# Predictions of a model fitted to DFT for real and hypothetical materials

## K4In2Te2S (P-1), (010) surface
ML-DFT-r2SCAN results
ionization potential: 3.19 eV